Machine-learning estimates, not calculations

According to surrogate r2SCAN, the +4 state of interstitial Si atoms in ZnS (space group F-43m) (zinc-blende) has a migration energy of 1.85 eV.
According to ML-HSE06, a single Hf atom replacing Si paired with an empty N lattice site at nearest-neighbour distance in beta-Si3N4 has a binding energy of the complex formed via Hf_Si(0) + v_N(-1) → Hf_Si–v_N(-1) of 2.04 eV.
At the estimated HSE06 level, As occupying one Al site paired with an extra N atom between lattice sites at nearest-neighbour distance in wurtzite AlN shows a binding energy (positive if they attract) (Fermi level at the conduction band's bottom) of 0.22 eV.
According to estimated HSE06, a complex of Si substituting for Y and In on the Y sublattice at nearest-neighbour separation in cubic Y2O3 (space group Ia-3) (remark: shallow levels aren't counted) has a transition level for -1/-2 relative to the VBM of 5.18 eV.
According to ML-predicted HSE06, a complex of an Ag atom occupying a Zr site and Fe in place of one Zr atom in monoclinic ZrO2 (space group P21/c) has a E_B (neutral) of 0.66 eV.
According to ML-HSE06, interstitial copper beside substitutional molybdenum on the gallium sublattice in monoclinic Ga2O3 (remark: shallow levels aren't counted) has a transition level above valence band (+4/+3) of 1.34 eV.
At the ML-HSE06 level, interstitial Li adjacent to C on the Si sublattice in α-quartz SiO2 (remark: shallow levels aren't counted) shows a transition level above valence band (0/-1) of 5.82 eV.
According to estimated HSE06, W on Al's site next to Zn on Al's site in α-Al2O3 has a neutral-state association energy of 4.73 eV.